Estimates from a network trained on simulations (not calculations).

ML-HSE gives Mn on Sc's site in BaAgScSe3 [P21/m] (remark: further charges may be stable) a (0/-) level relative to the valence band maximum of 0.03 eV.
ML-HSE predicts that a vacant arsenic site in strontium diarsenate (Sr2As2O7) [C2/m] (remark: further charges may be stable) has a (0/-) level relative to the valence band maximum of 3.07 eV.